Surrogate-model predictions

At the estimated HSE06 level, a nearest-neighbor pair of Sr at a Hf site and substitutional Mo on the Hf sublattice in monoclinic HfO2 (remark: shallow levels aren't counted) shows a 0/-1 ionization level above the VBM of 3.09 eV.
At the surrogate HSE06 level, B on C's site next to interstitial Cl in 4H-SiC (remark: shallow levels aren't counted) shows a E(+2/+1) − E_VBM of 0.26 eV.